Estimates, from a fitted model

Columns: ML-estimated thermal expansion coefficient [10⁻⁶/K]; ML-estimated coefficient of thermal conductivity [W/(m K)]
Ta0.25W0.75C0.98: 5.0 59
Fe5NaO8: 10.5 5.6
Pb0.7Bi0.3: 23.4 9.6
BrCl5: 47.2 0.97
Fe1.26Rh0.74: 9.6 51
In2EuO4 (Pnma): 10.0 3.92
V2LiS4: 15.3 1.76
Fe1.43Ge1.57O4: 9.6 4.40
Co3B2Mo2: 8.8 8.6
SnTe2: 14.6 1.66
LaCr0.67Mg0.33O3: 9.5 3.03
La0.28Yb0.72VS4 (I41/amd): 9.1 1.64
Lu0.03Ca0.97 (Im-3m): 23.2 103
Fe4O13Te3: 8.6 4.54
Ti(WO4)2: -8.1 3.70
ErVS: 11.7 4.86
Hf2La2TeF20: 15.4 1.19
Mg2Nb2GeSe2O14: 9.7 2.03
Gd0.3Nb2.7Sn0.92: 8.9 10.0
GdHO2: 11.8 2.90
Al4Ge3S12 (R-3): 10.2 2.70
FeKGe2O6: 10.0 3.73
SnCaF6: 20.8 4.03
In6GePbSe11: 12.6 0.60